Properties predicted by machine learning for real and hypothetical materials (not calculations)

According to ML-r2SCAN, lanthanum hafnium oxynitride glass (La₀.₅₈Hf₀.₄₂O₀.₈₇₃N₀.₅₅₈) (remark: a learned potential made the glass) has a static relative permittivity εr of 25.2.

At the ML-HSE06 level, La2Cu3O6 (space group Cmmm) shows a predicted band gap of 2.22 eV.

At the ML-r2SCAN+rVV10 level, silver zinc gallium selenide (AgZn₂GaSe₄) (space group #121) shows a hole eff. mass of 0.72 m₀.

According to ML-r2SCAN+rVV10, trigonal CaMg₂Sb₂(0001) on cubic germanium(100), coincidence cell 4 (remark: this method failed a lab check) has an ideal work of separation of 1.02 J/m2.

At the ML-r2SCAN level, Ge and Ca on each other's sites in CaPtGe (space group Pm-3m) (charge: 0) shows a close anti-site pair energy of 2.57 eV.

At the ML-r2SCAN level, the (10-10) surface of MnFe₂Co₃ intermetallic (space group #164) shows an E_surf of 2.89 J/m2.

According to ML-r2SCAN, Hf₀.₈₉B₀.₁₁O₁.₉₄ glass (remark: a learned potential made the glass) has a static relative permittivity εr of 17.7.

At the ML-HSE06 + spin-orbit coupling level, germanium/Si₀.₁₂₅Ge₀.₈₄₃₇₅Sn₀.₀₃₁₂₅, coherently strained to (001)-oriented GaP (remark: this method failed a lab check) shows an electron barrier from the first layer into the second layer of -0.16 eV.

According to ML-r2SCAN, Pd4FeSc3 (space group P4/mmm) has a shear modulus G of 35.7 GPa.

At the ML-r2SCAN+rVV10 level, C₂₀H₁₄O₄ (space group #2) shows a bulk modulus of 14.2 GPa.

According to ML-r2SCAN, NbON (space group #29) has a bulk modulus of 258 GPa.

According to ML-r2SCAN+rVV10 with HSE06 band edges, rhodium(001) on top of lithium gallate (100) has a Schottky barrier to the conduction band of 1.98 eV.